A fitted model's guesses for known or invented materials (not first-principles results).

Task: estimate the ML-r²SCAN result for Ti$_3$NbCu$_4$Ni$_{24}$ [Amm2, #38].
Answer: width of the hyperbolic region 0.000 eV

Q: What does ML-r²SCAN give for Ni$_3$Sn$_2$Sb [Cmcm, #63]?
A: The width of the hyperbolic region is 0.000 eV.